# Machine-learning estimates for known or invented materials (not simulated directly)

When Au7Pd3Al18ScY4 (Cm, No. 8) is calculated with ML-r²SCAN, the K0 is 115 GPa.
We ran ML-r2SCAN+rVV10 on amorphous In21Ge23Se24S32 (at.%) (remark: a learned potential made the glass) and found that its gravimetric density is 4.54 g/cm^3.
When the Au3Cu3ZrY (110) surface (Pmm2, No. 25) is calculated with ML-r²SCAN, the work function φ is 4.15 eV.
When Cu2IrNi6 (C2/m, No. 12) is calculated with ML-r²SCAN, the predicted band gap is 0.00 eV.
When ZnMn4O5 (I4/m, No. 87) is calculated with ML-DD-RSH-CAM with spin-orbit coupling, the predicted band gap is 3.46 eV.
We ran ML-r2SCAN+rVV10 on amorphous Si86O14 (at.%, density 2.335 g/cm³) (remark: a learned potential made the glass) and found that its formation energy is -0.30 eV atom⁻¹.
We ran ML-r²SCAN on CuPd3SrB (P-1, No. 2) and found that its plasma frequency is 3.69 eV.
We ran ML-r2SCAN+rVV10 on AuCeCsTe3 (Cmcm, No. 63) (temperature: 300) and found that its isotropic average of the lattice thermal conductivity tensor at 300 K without isotopic disorder (phonon Boltzmann equation, r2SCAN meta-GGA) is 0.97 W/m·K.
When a pair of Ta_W and W_Ta antisite defects in Bi2W6Ta7 (P4/mmm, No. 123) (charge: 0) is calculated with ML-r²SCAN, the formation energy of a pair of neighbouring anti-site defects is -0.17 eV.
When Be_Se in ordered BaSe0.8S0.2 (Immm, No. 71) (growth conditions giving the lowest defect formation energy) is calculated with ML-r2SCAN+rVV10 with HSE06 band edges (remark: further charges may be stable), the defect formation energy at mid-gap is 1.78 eV.
When the (01-11) surface of Th2SiTe2 (P-3m1) is calculated with an ML model of the study of adsorption in HSE06 (starting from r2SCAN's structures), the CO adsorption energy (HSE06) is -0.84 eV.
When NiK2O2 (I4/mmm, No. 139) is calculated with ML-r2SCAN+U (remark: without LO-TO splitting), the top zone-centre optical mode is 825 1/cm.
When TiNa2Cl8 (C2/m, No. 12) is calculated with ML-r2SCAN+rVV10, the conduction-band effective mass is 5.4 m_0.
We ran ML-r²SCAN on amorphous SiO2/HfO2 with a mixed-oxide dipole layer (75% Ca, 25% Ta) (remark: a learned potential made the glass; this method failed a lab check; the HfO2 is largely crystalline) and found that its threshold voltage shift is -0.703 V.
When amorphous SiO2/HfO2 with a mixed-oxide dipole layer (75% Sn, 25% Tb) is calculated with ML-r²SCAN (remark: a learned potential made the glass; this method failed a lab check; the HfO2 is largely crystalline), the threshold voltage shift is -0.108 V.
When MgFeCoSi2 (Imm2) is calculated with ML-r²SCAN, the K0 is 138 GPa.
We ran ML-r2SCAN+rVV10 on the single-layer PtS2/Re(0001) interface and found that its unrelaxed work of adhesion is 1.95 J/m2.
When KMgTiBr6 (Cc) is calculated with ML-r2SCAN+U+rVV10, the hole effective mass is 11.1 m_0.
We ran ML-r²SCAN on Ta2B2Pd10RuW2 (Im-3, No. 204) and found that its formation energy from the elements is -0.15 eV atom⁻¹.
When the Pt2PdCaB (102) surface (P4/mmm, No. 123) is calculated with ML-RPBE, the adsorption energy of OH calculated with the RPBE functional is -0.91 eV.
We ran ML-r²SCAN on a SbW gate on a-ZrO2 (remark: a learned potential made the glass) and found that its unrelaxed W_sep is 0.26 J/m2.
We ran ML-r2SCAN+rVV10 with HSE06 band edges on Ge_As in silicon arsenide (SiAs) (C2/m, No. 12) (remark: further charges may be stable) and found that its (0/-) charge transition level above the VBM is 0.20 eV.
We ran ML-r2SCAN with HSE06 band edges on V_Na in NaMo2O9P (P2_12_12_1, No. 19) (growth conditions giving the lowest defect formation energy) (remark: further charges may be stable) and found that its defect formation energy at mid-gap is 1.52 eV.
We ran ML-r2SCAN+rVV10 with HSE06 band edges on the P6_3/mmc Hf(0001)/P2_1/c Bi2O3(10-1) contact (remark: this method failed a lab check) and found that its electron injection barrier is 0.96 eV.
We ran ML-r²SCAN on SnK2P2O7 (P2_1/c, No. 14) and found that its G is 16.6 GPa.
When amorphous Ge42Si7Se51 (at.%) is calculated with ML-r2SCAN+rVV10 (remark: a learned potential made the glass), the gravimetric density is 4.54 g/cm^3.
When Y3Lu2PbAu3S10 (C2) is calculated with ML-r²SCAN, the εs is 18.8.
When Al2BeSiAs4 (Ibam, No. 72) is calculated with ML-HSE, the clamped-ion dielectric permittivity ε(∞) is 8.9.
When InGa2CaON3 (P6_3mc, No. 186) (temperature: 300) is calculated with ML-r²SCAN, the isotropic average of the lattice thermal conductivity tensor at 300 K without isotopic disorder (phonon Boltzmann equation, r2SCAN meta-GGA) is 33 W/m·K.
We ran ML-r²SCAN on Mg3V (Pm-3m, No. 221) and found that its K0 is 54 GPa.
We ran an ML model of a learned potential on amorphous Si9As34Te22S35 (at.%) and found that its specific mass is 3.70 g/cm^3.
When N_B in CdMg2BN3 (C2/m, No. 12) (growth conditions giving the lowest defect formation energy) is calculated with ML-r2SCAN with HSE06 band edges (remark: further charges may be stable), the defect formation energy at mid-gap is 3.45 eV.